Surrogate-model predictions

Formula & Method & Work of separation W_sep [J m-2] \\
\hline
P2/c InTaO4(110) on Fd-3m La2Hf2O7(110) & ML-predicted r2SCAN+rVV10 & 1.56 \\
R-3m As(0001) on P63/mcm Ti5Si3(0001) & ML-predicted r2SCAN+rVV10 & 2.3 \\